Estimated by a model fitted to DFT

At the ML-predicted r2SCAN+rVV10 level, Ag(111) on MoC(10−10) (tungsten carbide structure) (remark: this method has passed no lab check, and failed one on pairs that react) shows an ideal work of separation (W_sep) of 2.55 J m-2.
According to ML-predicted r2SCAN+rVV10, tetragonal MgH2(100) with a tetragonal Sn(101) overlayer (remark: this method failed a lab check: work of separation) has a separation work of 0.36 J m-2.
At the ML-predicted r2SCAN+rVV10 level, I4/mmm Na2HgO2(001) on P42/mnm SnO2(110) shows a separation work of 0.64 J m-2.
According to ML-predicted r2SCAN+rVV10, P-6m2 TaN(10-10) on Pm-3m KMgH3(110) (remark: this method failed a lab check: work of separation) has a separation work of 1.05 J m-2.
According to ML-predicted r2SCAN+rVV10, cubic SrMg(111) with a trigonal TiTe2(0001) overlayer has a separation work of 1.38 J m-2.
At the ML-predicted r2SCAN+rVV10 level, cubic BaZrO3(110) with a stannite-type Cu2CdGeTe4(110) overlayer shows a separation work of 0.86 J m-2.
According to ML-predicted r2SCAN+rVV10, Pm-3m FeNi3(111) on P3112 V6C5(0001) has a separation work of 5.07 J m-2.
According to ML-predicted r2SCAN+rVV10, trigonal CaMg2As2(0001) with a D019 Ti3Al(0001) overlayer (remark: this method failed a lab check: work of separation) has a separation work of 1.5 J m-2.
At the ML-predicted r2SCAN+rVV10 level, trigonal Pr2O3(0001) with an orthorhombic K2Se3(110) overlayer shows a separation work of 0.74 J m-2.
According to ML-predicted r2SCAN+rVV10, Pnma NiSi(001) on Fm-3m NdSb(100) has a separation work of 1.67 J m-2.
At the ML-predicted r2SCAN+rVV10 level, rhombohedral Al2O3(01-12) with a tetragonal Ir3Si(101) overlayer (remark: this method failed a lab check: work of separation) shows a separation work of 1.72 J m-2.
At the ML-predicted r2SCAN+rVV10 level, hexagonal Hf5Si3(10-10) with a tetragonal Mo5Si3(110) overlayer shows a separation work of 4.07 J m-2.